All results below come from a machine-learned surrogate that estimates what the named method would give; none is a calculation or measurement. Some random noise has been added.

The ML-predicted HSE06 data give the defect binding energy (pair and separate parts all uncharged, positive means bound) for interstitial S and a single La atom replacing In in adjacent positions in the InGaAs2 lattice as 0.95 eV.
In the case of the 1NN complex of the Au interstitial with the Cr interstitial in quartz-type GeO2, the neutral binding energy (referenced to the two isolated neutral defects, positive if pairing is favoured) from ML-predicted HSE06 is 2.39 eV.
The binding energy (separated minus paired, all defects neutral) obtained with ML-predicted HSE06 for the Pd interstitial and the Pt_i defect in adjacent positions in the monoclinic ZrO2 lattice is 0.3 eV.
With ML-predicted HSE06, the binding energy for one Mo atom in an interstitial position directly beside the B-on-Al substitution in zinc-blende AlAs (remark: all defects neutral) is 0.95 eV.
ML-predicted HSE06 binding energy (energy released when two neutral defects form a neutral pair) for AlAs containing substitutional F on the As site and Se at a site normally held by As as nearest neighbours: about 0.07 eV.
If ML-predicted HSE06 is used for one Sr atom in place of a host W atom with O on the S sublattice as its nearest neighbour in monolayer WS2, the resulting pair binding energy (neutral charge states, negative if unbound) is 1.4 eV.
For a system consisting of a single N interstitial and substitutional N on the O site in adjacent positions in the BeO lattice, the ML-predicted HSE06 neutral-pair binding energy is 3.88 eV.
Going by ML-predicted HSE06, the binding energy (cost of moving the two defects far apart, all species neutral) for an empty Ga lattice site and Ge occupying one In site in adjacent positions in the crystalline InGaZnO4, with Ga and Zn ordered in rows lattice should be about 2.60 eV.
This section concerns Br at a site normally held by O with Bi on the La sublattice as its nearest neighbour in La2O3, whose pair binding energy (energy of the isolated neutral defects minus that of the neutral pair) in ML-predicted HSE06 is -0.2 eV.
